Crystal & Theory & Remark & Work of separation [J/m²] \\
\hline
RuO2 (110) (P4_2/mnm) deposited on ThSiO4 (100) (I4_1/amd) & ML-r2SCAN+rVV10 & this method failed a lab check & 1.2 \\
SrTiO3 (100) (Pm-3m) deposited on LuMg (110) (Pm-3m) & ML-r2SCAN+rVV10 & this method failed a lab check & 2.9 \\
CoGa (110) (Pm-3m) deposited on LiNbO3 (11-20) (R3c) & ML-r2SCAN+rVV10 & this method failed a lab check & 1.0 \\
Cmcm LaRh(010) on Amm2 KNbO3(010) & ML-r2SCAN+rVV10 & this method failed a lab check & 1.3 \\
AlAs (110) (F-43m) deposited on Ag2SO4 (001) (Fddd), lattice match 2 & ML-r2SCAN+rVV10 & this method failed a lab check & 1.2 \\
CrO2 (101) (P4_2/mnm) deposited on GeO2 (100) (P4_2/mnm), lattice match 3 & ML-r2SCAN+rVV10 & this method failed a lab check & 2.8 \\
P21212 Pd7Se4(010) on Fm-3m Au(110) & ML-r2SCAN+rVV10 & this method failed a lab check & 2.1 \\
P63/mmc Mg(0001) on I4/mmm Pt2Si(101) & ML-r2SCAN+rVV10 & this method failed a lab check & 2.5 \\
I4/mcm Nb5Si3(100) on I41/amd ZrSiO4(110) & ML-r2SCAN+rVV10 & this method failed a lab check & 1.5 \\
KMgF3 (100) (Pm-3m) deposited on Sr2PdO3 (101) (Immm) & ML-r2SCAN+rVV10 & this method failed a lab check & 1.4 \\
PtSi (101) (Pnma) deposited on Ti2GaN (0001) (P6_3/mmc) & ML-r2SCAN+rVV10 & this method failed a lab check & 4.6 \\
K2O (111) (Fm-3m) deposited on CuInSe2 (110) (I-42d) & ML-r2SCAN+rVV10 & this method failed a lab check & 0.4 \\
PtSn (10-10) (P6_3/mmc) deposited on SrSnO3 (101) (Pnma), lattice match 2 & ML-r2SCAN+rVV10 & this method failed a lab check & 1.3 \\
Y3Ge5 (010) (Fdd2) deposited on Mn2Au (103) (I4/mmm), lattice match 2 & ML-r2SCAN+rVV10 & this method failed a lab check & 2.2 \\
Nb3Ge (110) (Pm-3n) deposited on TbNiSb (110) (F-43m) & ML-r2SCAN+rVV10 & this method failed a lab check & 3.1 \\
P3121 Se(10-10) on Pnma Pd3B(001) & ML-r2SCAN+rVV10 & this method failed a lab check & 1.6 \\
YGe3 (001) (Cmcm) deposited on MoTe2 (0001) (P6_3/mmc) & ML-r2SCAN+rVV10 & this method failed a lab check & 0.5 \\
BaSiN2 (010) (Cmce) deposited on ZnSiN2 (010) (Pna2_1) & ML-r2SCAN+rVV10 & this method failed a lab check & 0.9 \\
NdZn (110) (Pm-3m) deposited on ScAuSn (110) (F-43m) & ML-r2SCAN+rVV10 & this method failed a lab check & 2.3 \\
FeRh (111) (Pm-3m) deposited on YSi2 (10-10) (P6/mmm) & ML-r2SCAN+rVV10 & this method failed a lab check & 4.2 \\
PbBrF (001) (P4/nmm) deposited on LuNiSb (110) (F-43m) & ML-r2SCAN+rVV10 & this method failed a lab check & 0.7 \\
Ga3PO7 (11-20) (R3m) deposited on CdS (110) (F-43m) & ML-r2SCAN+rVV10 & this method failed a lab check & 1.2 \\
BaTiO3 (110) (P4mm) deposited on BaSiF6 (11-20) (R-3m) & ML-r2SCAN+rVV10 & this method failed a lab check & 0.9 \\
ZrB12 (100) (Fm-3m) deposited on Si2N2O (110) (Cmc2_1) & ML-r2SCAN+rVV10 & this method failed a lab check & 2.7 \\